formula, symmetry, case, method, remark, result
Ca8PdZn2, C2/m, (001) face, an ML model of the study of adsorption in HSE06+D4 (starting from r²SCAN's structures), -, adsorption energy of OH by HSE06+D4 -2.41 eV
AgAlTe2(110) grown on ZnO(11-20), -, -, ML-r²SCAN+rVV10 with HSE06 band edges, -, valence offset (film less substrate) 1.84 eV
C3Sc2Pt3, Cmcm, (130) face, ML-r2SCAN, -, surface energy 1.23 J/m2
amorphous Si71Ca20Fe9 oxynitride with 63% N, -, -, ML-r²SCAN with HSE06's shift, a learned potential made the glass; this method failed a lab check, estimated Tauc gap 4.06 eV